Surrogate-model predictions for materials that may not exist (not first-principles results).

We ran ML-r²SCAN on orthorhombic MgCoRh (Cmcm, #63) and found that its K$_{0}$ is 134 GPa.

We ran ML-r²SCAN0 on cubic RbF (Fm$\bar{3}$m, #225) and found that its static k value is 5.83.

When Zr5Sb4 (I4/m) is calculated with ML-PBEsol + spin-orbit coupling, the bulk resistivity at room temperature is 60 μΩ cm.

When the SiGe (Ge content 21.875%)/Si$_{0.6875}$Ge$_{0.1875}$Sn$_{0.125}$ heterojunction (substrate: GaAs(001)) is calculated with ML-HSE06 + spin-orbit coupling (remark: this method failed a lab check), the VBO (Si$_{0.78125}$Ge$_{0.21875}$ − Si$_{0.6875}$Ge$_{0.1875}$Sn$_{0.125}$) is -0.12 eV.

We ran ML-r²SCAN on largely disordered HfNi on amorphous Al2O3 (remark: a learned potential made the glass) and found that its unrelaxed work of adhesion is 4.07 J m-2.

We ran ML-r²SCAN+rVV10 on monoclinic Cu$_{3}$HgTe$_{2}$ (C2/m, #12) and found that its formation energy from the elements is -0.02 eV/atom.

When a Cd (0001) coating on BaF$_{2}$ (110) (fluorite structure) is calculated with ML-r²SCAN+rVV10 (remark: this method failed a lab check), the work of separation is 0.36 J m-2.

We ran ML-r²SCAN on Cu3Rh on amorphous SiO2 (remark: a learned potential made the glass) and found that its unrelaxed work of adhesion is 0.55 J m-2.